Estimates, from a fitted model

Columns: ML-estimated lattice thermal conductivity [W/(m K)]; ML-estimated enthalpy of formation from the elements [eV/atom]; ML-estimated melting temperature [K]; ML-estimated characteristic Debye temperature [kelvins]; ML-estimated Young modulus [GPa]
Ga₂Sr₃P₄ 1.91 -1.00 1547 309 79
Ca₀.₉₄Sb₁₂.₀₈Fe₃.₉Pd₀.₁ 1.51 -0.19 1104 291 124
Bi₂SeI 0.72 -0.30 801 129 31.5
In₂GaSb₃ 6.2 -0.16 822 222 62
Ga₀.₉₄Ge₀.₀₆Co 7.6 -0.32 1366 420 190
Pt₀.₉₉Rh₀.₀₁As₂ 19.0 -0.61 1613 372 234
CuCdGa0.7In0.3Se3 2.46 -0.60 1213 219 59
Sr0.096Eu0.864Mn4Sb11.94 1.21 -0.25 1053 236 84
ordered Mg₀.₇₅Zn₀.₂₅S 11.2 -1.55 1750 363 62
Bi₂Cd₂Yb 1.64 -0.39 878 142 46.5
Ce0.89Os3.6Mn0.4Sb12.02 (space group Im-3) 1.62 -0.24 1410 259 140
ReTeSe 10.1 -0.33 1631 244 110
MgTiNi₂P₂ 5.4 -0.87 1527 476 203
GeBiTe₃ (space group R3̄, No. 148) 0.75 -0.18 843 163 38.2
Pt₀.₉₉Pd₀.₀₁As₂ 19.5 -0.61 1612 372 234
Pb₂Ni₂CaO₃ 3.31 -1.30 1257 219 78
Sr0.94Fe4Sb11.8384As0.2416 1.65 -0.19 1131 291 123
AlRhSc 5.9 -0.93 1693 336 130
Ca₁.₂₅Eu₃.₇₅Al₂Sb₆ 0.91 -0.98 1383 200 58
TlGd₃SiO₇ 1.50 -3.28 1862 348 134
SiGaTe₃ 1.46 -0.30 886 184 39.6
As₀.₉Rh₀.₁F₃O 1.42 -1.97 477 230 26.0
OsP₃ 26.5 -0.58 1858 497 314
ZnZrNi₂Sn₂ 3.87 -0.50 1344 328 159
MgPrNaSe₃ 2.13 -1.74 1388 239 59
Zr₀.₈Au₀.₂ 4.20 -0.29 1642 260 116
OsBi₂Se 1.83 -0.11 1146 150 70
SnMn₂MgRb₂P₄ 2.46 -0.59 1263 258 56
ErMg₁.₉₄In₀.₀₆ 2.30 -0.13 1110 270 64
CrSiSe3 3.35 -0.63 1204 262 55
CoZrSi 11.3 -0.89 2043 453 256
Cr₂Y₅Te₂ 3.23 -0.72 1598 220 82